Approximate values: calculated results with some random noise added.

Note on a stack of two CrCu₂S₄ monolayers (remark: this method failed a lab check: work of separation): reversible work of separation per unit interface area with approximate r²SCAN+rVV10 is 0.45 J m⁻².
According to approximate r²SCAN+rVV10, the work of separation (WoS) for SmRh(110) [Pm3̄m] on top of SrGa₄(101) [I4/mmm] equals about 2.32 J m⁻².
The approximate r²SCAN+rVV10 result for the interfacial cleavage energy of Al3Sc(111) on Ti-ended Ti3AlC2(0001) (312 MAX structure) is 3.51 J m⁻².
The approximate r²SCAN+rVV10 work of separation (WoS) for YB₁₂(111) [Fm3̄m] on top of Ir(111) [Fm3̄m] is 5.6 J m⁻².
Evaluating the interfacial cleavage energy for In(101) in contact with WO₂(111) with approximate r²SCAN+rVV10 gives 1.13 J m⁻².
For Cr₂AlC(0001) [P6₃/mmc] on top of ZnAs(001) [Pbca] (remark: this method failed a lab check: work of separation), the approximate r²SCAN+rVV10 work of separation (WoS) is about 2.91 J m⁻².
The work of separation (WoS) for Sc₂O₃(100) [Ia3̄] on top of SnSe(010) [Cmcm], according to approximate r²SCAN+rVV10, is 0.8 J m⁻².
The approximate r²SCAN+rVV10 interfacial cleavage energy for Pb(111) in contact with B-terminated AlB₂(101̄4) is 1.38 J m⁻².
For Pm-3m YbIn(110) on F-43m InSb(110) (remark: this method failed a lab check: work of separation), we find the approximate r²SCAN+rVV10 work of separation (WoS) to be about 1.2 J m⁻².
Using approximate r²SCAN+rVV10, we find that the work of separation (WoS) for KrF₂(101) [I4/mmm] on top of Ca₃Ti₂O₇(100) [Cmc2₁] is about 1.41 J m⁻².
